Wherever a method is named below, the value is a machine-learned estimate of what it would give, not a calculation or measurement. Some random noise has been added.

Entry for the Ga-on-Si substitution at the interface that Si(001) forms with Pt2Ge (Fe2P type) (remark: an idealized interface): ML-predicted r2SCAN best-site segregation energy (interface minus semiconductor interior) = about -1.0 eV.
Modelling the Mn_i defect at an interface site in the amorphous Tb2O3/Si(001) stack (remark: an idealized interface; a learned potential made the glass) with ML-predicted r2SCAN, one finds that the segregation energy (final minus initial energy as the dopant leaves the semiconductor interior for the best interface site) is -0.6 eV.
If you need the segregation energy (best interface site versus semiconductor bulk, negative values favour pile-up) for Sb on a host lattice site sitting between the Ru film and the Ge(001) surface (remark: an idealized interface), ML-predicted r2SCAN gives -0.5 eV.
In the case of In at a site normally held by Si located at the SiGe(001)/BeCu (relaxed from COD 9008807) boundary (remark: an idealized interface), the solute segregation energy (energy with the dopant at its preferred interface site less that with it in the semiconductor) from ML-predicted r2SCAN is -0.36 eV.
Within ML-predicted r2SCAN, the bulk-to-interface segregation energy for one S atom in place of a host Ge atom sitting between the Bi film and the Ge(111) surface (remark: an idealized interface) comes to -1.6 eV.
Applied to BaSi6 on Si(001) with Se substituting for Si at the interface (remark: an idealized interface), ML-predicted r2SCAN gives the solute segregation energy (energy with the dopant at its preferred interface site less that with it in the semiconductor) as -2.9 eV.
For As on a host lattice site at the Si(001) face beneath a layer of YGe (remark: an idealized interface), we find the ML-predicted r2SCAN interfacial dopant segregation energy to be -0.80 eV.
Q: What is the ML-predicted r2SCAN interfacial dopant segregation energy for the Co_i defect at the Si(110) face beneath a layer of TaIr3 (remark: an idealized interface)? A: -1.7 eV.
Based on ML-predicted r2SCAN, the segregation energy per dopant atom for substitutional C at the interface of Si(111) with an overlayer of Ta5Si3 (remark: an idealized interface) is estimated at -0.1 eV.
Q: What is the ML-predicted r2SCAN segregation energy (dopant energy at the best interface site minus that inside the semiconductor) for substitutional Be on the Si site where YSi meets SiGe(110) (remark: an idealized interface)? A: about -0.7 eV.
For the energy of segregation (dopant at the optimal interface site minus dopant in the semiconductor) for W at an interstitial site at the plane of contact between Pt3Sn (relaxed from COD 1523555) and Ge(001) (remark: an idealized interface), the ML-predicted r2SCAN value is -3.0 eV.
The segregation energy (best interface site versus semiconductor bulk, negative values favour pile-up) for the Zn_Ge substitutional defect at the buried interface of CoSi2-covered Ge(001) (remark: an idealized interface), according to ML-predicted r2SCAN, is -0.8 eV.
Entry for a single Na interstitial sitting between the Nb3Rh (relaxed from COD 1538197) film and the Si(110) surface (remark: an idealized interface): ML-predicted r2SCAN dopant segregation energy (positive if the dopant prefers the semiconductor interior to every interface site) = -1.2 eV.
For the bulk-to-interface transfer energy (dopant energy at the best interface site minus that in the semiconductor) for Ni at an interstitial site where NbSi2 meets Ge(110) (remark: an idealized interface), the ML-predicted r2SCAN value is -2.7 eV.
ML-predicted r2SCAN | substitutional B located at the SiGe(110)/Mo3Ge (A15) boundary (remark: an idealized interface) | interface segregation energy | about -0.9 eV
